| Compound | Space group | Method | Absorptive part of the interband relative permittivity at 1.25 eV |
|---|---|---|---|
| Ca-Pt-Cu compound CaPtCu4 | F-43m | ML-r2SCAN | 26.1 |